Surrogate-model predictions

When an extra, interstitial Co atom beside substitutional Hf on the Al sublattice in wurtzite AlN is calculated with surrogate HSE06, the binding energy associated with Hf_Al(+1) + Co_i(+1) → Hf_Al–Co_i(+2) is -0.41 eV.
We ran ML-HSE06 on C substituting for Sr next to the Fe-on-Ti substitution in tetragonal SrTiO3 and found that its energy released by the reaction C_Sr(-2) + Fe_Ti(-2) → C_Sr–Fe_Ti(-4) is 0.29 eV.
We ran ML-HSE06 on C on O's site next to Zn on Zr's site in monoclinic ZrO2 and found that its binding energy of the complex formed via C_O(+6) + Zn_Zr(-2) → C_O–Zn_Zr(+4) is 3.83 eV.
We ran surrogate HSE06 on a Ca_Zr substitution paired with N substituting for O in Hf0.5Zr0.5O2 in hafnia's polar orthorhombic form, with Hf and Zr in alternate (001) planes and found that its association energy for Ca_Zr(-2) + N_O(+1) → Ca_Zr–N_O(-1) is 0.62 eV.
When Ga in place of one Si atom next to a Fe interstitial in zinc-blende SiGe in F-43m (an ordered alloy) is calculated with ML-estimated HSE06, the binding energy (positive if they attract) (Ga_Si(-1) + Fe_i(+1) + h⁺ → Ga_Si–Fe_i(+1)) is 0.44 eV.
When vacancy-assisted Sn on Ca sites (with V_Ca), q = 0 in fluorite CaF2 is calculated with ML-estimated r2SCAN, the migration energy is 2.43 eV.
When the Sn_Ga-W_Ga pair in beta-Ga2O3 in C2/m is calculated with ML-HSE06, the binding energy of the pair in charge state +2 is -0.38 eV.
When a single F interstitial adjacent to one Cu atom in an interstitial position in c-Si is calculated with ML-estimated HSE06, the binding energy with pair and constituents neutral is 1.43 eV.
We ran estimated HSE06 on a complex of interstitial arsenic and a sodium interstitial in zinc-blende GaAs and found that its association energy for As_i(+1) + Na_i(+1) → As_i–Na_i(+2) is -0.05 eV.
When C in place of one O atom paired with a vacant Cu site in cuprite Cu2O is calculated with estimated HSE06, the binding energy with the Fermi level at the conduction band's bottom is -0.67 eV.
When the Ni interstitial next to Sn at a site normally held by O in rutile SnO2 is calculated with ML-predicted HSE06, the binding energy (positive if they attract) (Sn_O(+2) + Ni_i(+2) → Sn_O–Ni_i(+4)) is -0.52 eV.
When Si on Al's site next to interstitial Mn in α-Al2O3 is calculated with surrogate HSE06 (remark: shallow levels aren't counted), the E_C − ε(+4/+3) is 6.78 eV.